amorphous As<sub>19</sub>Sb<sub>31</sub>S<sub>50</sub> | ML-r2SCAN+D3 (remark: a learned potential made the glass) | formation energy -0.12 eV/atom
interface of MgTe<sub>0.875</sub>Se<sub>0.125</sub> with Cd<sub>0.875</sub>Mg<sub>0.125</sub>Se<sub>0.25</sub>Te<sub>0.75</sub>, pseudomorphic on CdS<sub>0.25</sub>Te<sub>0.75</sub>(001) | ML-HSE06 + spin-orbit coupling (remark: this method failed a lab check) | conduction-band edge of Cd<sub>0.875</sub>Mg<sub>0.125</sub>Se<sub>0.25</sub>Te<sub>0.75</sub> above that of MgSe<sub>0.125</sub>Te<sub>0.875</sub> -1.06 eV
Ba<sub>2</sub>Hf<sub>7</sub>O<sub>16</sub> [R-3, #148], (10-11) surface plane, from the bulk band edges | ML-r²SCAN | ionization potential 6.16 eV
β-Ga<sub>2</sub>O<sub>3</sub> (100) covered by ZrAg | ML-r2SCAN with HSE06 band edges (remark: this method failed a lab check) | Φ<sub>Bn</sub> 0.06 eV
interface of La<sub>0.5</sub>Y<sub>0.5</sub>Ga<sub>0.5</sub>Lu<sub>0.5</sub>O<sub>3</sub> with SrSn<sub>0.75</sub>Hf<sub>0.25</sub>O<sub>3</sub>, pseudomorphic on LaGa<sub>0.5</sub>Sc<sub>0.5</sub>O<sub>3</sub>(001) | an ML model of a dielectric-dependent hybrid + spin-orbit coupling (remark: this method failed a lab check) | valence-band edge of La<sub>0.5</sub>Y<sub>0.5</sub>Ga<sub>0.5</sub>Lu<sub>0.5</sub>O<sub>3</sub> above that of SrHf<sub>0.25</sub>Sn<sub>0.75</sub>O<sub>3</sub> 0.97 eV
amorphous B<sub>31</sub>Si<sub>23</sub>N<sub>24</sub>H<sub>22</sub> (ρ = 2.310 g/cm³) | ML-r²SCAN (remark: a learned potential made the glass) | static relative permittivity 10.4
Cu<sub>2</sub>Mn<sub>3</sub>O<sub>8</sub> [C2/m, #12], (100) surface plane | an ML model of the study of adsorption in HSE06 (starting from r2SCAN's structures) | ΔE_O* (HSE06) 3.51 eV
amorphous 49.6Al<sub>2</sub>O<sub>3</sub>–24.3La<sub>2</sub>O<sub>3</sub>–26.1HfO<sub>2</sub> (mol%) | ML-r2SCAN with HSE06's shift (remark: a learned potential made the glass; this method failed a lab check) | estimated optical band gap (Tauc) 5.92 eV
DyAl2 [Fd-3m], (310) surface | ML-r²SCAN | work function φ 3.53 eV
CaLa<sub>3</sub>Zn<sub>2</sub>In<sub>2</sub>Ru<sub>2</sub> [I4/mmm, #139] | ML-r²SCAN | estimated energy gap 0.00 eV
Zr<sub>5</sub>C<sub>2</sub> [C2/c, #15], (510) surface plane | ML-r²SCAN | work function φ 3.59 eV
La<sub>6</sub>Hf<sub>3</sub>Fe<sub>27</sub>Si<sub>6</sub>Mo<sub>4</sub> [R-3m, #166] | ML-r²SCAN | shear modulus 63 GPa